Surrogate-model predictions

ML-r²SCAN+rVV10 run on Fm-3m ScAs(100) on Pnma AlO2H(100) (remark: this method failed a lab check: work of separation) finished: work of separation = 0.36 J m⁻²
ML-r²SCAN+rVV10 run on Cmcm CaTi2O4(001) on Pnma SrCO3(100) (remark: this method failed a lab check: work of separation) finished: work of separation = 1.1 J m⁻²